{"compound": "Li6Si3Ag2GeI16Br8", "space_group": "P-1", "method": "ML-HSE06 hybrid DFT", "predicted band gap [eV]": 1.81}
{"compound": "Sr4La3YO10", "space_group": "P-1", "method": "ML-r2SCAN meta-GGA", "mean electron mass [m_e]": 0.79}
{"compound": "C16O13I4N", "space_group": "P-1", "method": "ML-r²SCAN+rVV10", "hole mass [m_e]": 3.7}
{"compound": "Sr2GaS3", "space_group": "C2/m", "system": "interstitial H, in the growth that favours it most", "method": "ML-r²SCAN with HSE06 band edges", "remark": "further charges may be stable", "formation energy with Fermi level in mid gap [eV]": 1.24}
{"compound": "non-crystalline Ta78In11Se11", "method": "ML-r²SCAN with HSE06's shift", "remark": "a learned potential made the glass; this method failed a lab check", "predicted Tauc gap [eV]": 2.61}
{"compound": "ordered Cu3Sn0.5Ge0.5", "space_group": "Pmm2", "system": "(010) facet", "method": "ML-RPBE", "adsorption energy of O by RPBE [eV]": 0.94}
{"compound": "NbCu3As8Pt3", "space_group": "P-31m", "method": "ML-r2SCAN meta-GGA", "plasma frequency [eV]": 3.74}
{"compound": "Y15ScZr16O56", "space_group": "R-3m", "system": "(10-17) facet, from the bulk band edges", "method": "ML-HSE06 hybrid DFT", "ionization energy [eV]": 6.90}
{"compound": "LiY4AlSi2", "space_group": "I4/mcm", "method": "ML-r2SCAN meta-GGA", "plasma frequency [eV]": 1.59}
{"compound": "Be7SiN6", "space_group": "P42/nnm", "method": "ML-r2SCAN meta-GGA", "static permittivity": 12.0}
{"compound": "a-Ga0.9Ti0.1O1.13N0.28 gate dielectric on GaN", "method": "ML-r²SCAN with hybrid band edges", "remark": "a learned potential made the glass; this method failed a lab check", "electron barrier [eV]": 0.38}
{"compound": "Ca5P8", "space_group": "C2/m", "system": "at 300 K", "method": "ML-r²SCAN+rVV10", "isotopically pure lattice thermal conductivity [W/(m K)]": 5.4}
{"compound": "NaIr5", "space_group": "P6/mmm", "method": "ML-r2SCAN meta-GGA", "predicted band gap [eV]": 0.00}
{"compound": "K2Cu2Cl5", "space_group": "Ima2", "method": "ML-r²SCAN+U+rVV10", "plasma frequency [eV]": 1.38}
{"compound": "Tb3ZnSiSe7", "space_group": "P63", "system": "vacant Zn site, in the growth that favours it most", "method": "ML-r²SCAN with HSE06 band edges", "remark": "further charges may be stable", "formation energy with Fermi level in mid gap [eV]": 0.16}
{"compound": "RaCrAsPO8", "space_group": "C2/m", "method": "ML-r²SCAN+U", "bulk modulus [GPa]": 81}
{"compound": "ScNi2 on Si(001), with Be segregation", "method": "ML-r²SCAN with HSE06 band edges", "remark": "this method failed a lab check", "electron barrier [eV]": 0.37}
{"compound": "Mo3Si on c-BN(001)", "method": "ML-r2SCAN meta-GGA", "interface energy [J/m²]": 4.21}
{"compound": "bismuth triborate (BiB3O6)", "space_group": "P21/c", "system": "Cl dopant on an O site", "method": "ML-HSE06 hybrid DFT", "remark": "further charges may be stable", "transition level above valence band (+1/0) [eV]": 4.12}
{"compound": "non-crystalline GeO2-SiO2 (32 mol% SiO2, balance GeO2)", "method": "ML-r²SCAN+rVV10", "remark": "a learned potential made the glass", "formation energy [eV/atom]": -2.12}
{"compound": "film of Co2Si(001) (Pnma) on Ge2ON2(110) (Cmc21)", "method": "ML-r²SCAN+rVV10 with HSE06 band edges", "remark": "this method failed a lab check", "electron barrier [eV]": 1.59}
{"compound": "MnAl2Te2S2", "space_group": "C2", "system": "at 300 K", "method": "ML-r2SCAN meta-GGA", "isotopically pure lattice thermal conductivity [W/(m K)]": 5.9}
{"compound": "FrZnCrF6", "space_group": "Imma", "method": "ML-r²SCAN+U", "remark": "without LO-TO splitting", "top optical phonon [cm-1]": 605}
{"compound": "Cs6K2Na3Gd3ZnBr22", "space_group": "Fm-3m", "method": "ML-r²SCAN+rVV10", "hole mass [m_e]": 3.10}